Estimates, from a fitted model

For each compound: ML-estimated c lattice parameter [Å]; ML-estimated Debye θ [K]; ML-estimated bulk modulus [GPa]; ML-estimated thermal conductivity k [W/m·K]
NbSe1.79S0.21 (space group P63/mmc): 17.72, 230, 49.9, 3.59
Rb2ReH9 (space group P-62m): 5.73, 200, 14.8, 1.59
TiTa (space group P4/mmm): 6.93, 190, 137, 18.0
PbScBrO2 (space group I4/mmm): 15.42, 230, 54, 1.71
Pr0.6Er0.4MnGe (space group P4/nmm): 8.27, 300, 81, 2.29
SnPb (space group P4/mmm): 3.764, 130, 44.9, 34.8
SrSi2Pt2 (space group I4/mmm): 10.79, 260, 128, 21.4
SnAg2CoTe4 (space group I-42m): 11.40, 160, 39.4, 0.94
Ni3FeCe (space group I4mm): 11.37, 280, 126, 6.8
Co4GdGe (space group P6/mmm): 4.452, 350, 144, 12.8
Pb1.4Ti0.6O3 (space group R-3): 9.36, 230, 46.4, 1.59
PdAl2 (space group I4/mcm): 4.752, 370, 127, 74
Fe3Sc3Si5Sb7 (space group P63/mmc): 10.35, 330, 81, 3.43
NiTa3S6 (space group P6322): 13.67, 310, 96, 4.00
Zn4TiSrAs4O17 (space group P4212): 8.78, 410, 87, 1.87
HoGaGe5Ir6 (space group P6/mmm): 6.76, 280, 207, 8.7
Tl0.94Mo3Yb0.75Se2.25 (space group P63/m): 6.07, 200, 60, 1.84
Ta2GeCr3 (space group P63/mmc): 7.07, 420, 210, 6.0
ZrTe0.6Se1.4 (space group P-3m1): 8.28, 210, 35.6, 3.08
YFe1.08Mn0.92Si2 (space group I4/mmm): 9.29, 450, 120, 9.0
Mn5Si0.06P0.94B2 (space group I4/mcm): 11.25, 590, 175, 12.1
Al3DyC3 (space group P63mc): 16.99, 680, 162, 9.7
N2H8Sb0.94As0.06Br6 (space group I41/amd): 9.66, 170, 12.5, 0.95
Hg2CaP2 (space group P-3m1): 7.28, 220, 58, 2.17